Output of a DFT surrogate (not first-principles results).

Compound	Theory	Remark	Predicted Eg (Tauc) [eV]
Si0.73B0.17Mg0.05Al0.05O1.84 glass	ML-r²SCAN with HSE06's shift	a learned potential made the glass; this method failed a lab check	7.6
Ge0.52P0.27Pb0.21 glass	ML-r²SCAN with HSE06's shift	a learned potential made the glass; this method failed a lab check	0.5
Al0.54Si0.32Ga0.14O1.66 glass	ML-r²SCAN with HSE06's shift	a learned potential made the glass; this method failed a lab check	5.2
Ge0.41S0.38Si0.21 glass	ML-r²SCAN with HSE06's shift	a learned potential made the glass; this method failed a lab check	1.0
boron aluminum silicon oxynitride glass (B0.58Al0.36Si0.06O0.863N0.445)	ML-r²SCAN with HSE06's shift	a learned potential made the glass; this method failed a lab check	5.3
Hf0.48Ta0.27Ba0.2Al0.05O1.91 glass	ML-r²SCAN with HSE06's shift	a learned potential made the glass; this method failed a lab check	5.2
boron silicon oxynitride glass (B0.54Si0.46O0.692N0.692)	ML-r²SCAN with HSE06's shift	a learned potential made the glass; this method failed a lab check	4.9
Te0.46Si0.24Ta0.17Ga0.13 glass	ML-r²SCAN with HSE06's shift	a learned potential made the glass; this method failed a lab check	1.2